Crystal, Symmetry, Method, Estimated bandgap energy [eV]
Si24H24CuN6O8S2, "P-1, triclinic", ML-HSE, 2.40
C14H14O2, "P-3m1, trigonal", ML-HSE, 3.89
Ag2Na2GeTe4, "Fmm2, orthorhombic", ML-G0W0 with spin-orbit coupling, 0.90
FrLa15Pd2S12, P-3m1, ML-HSE, 0.00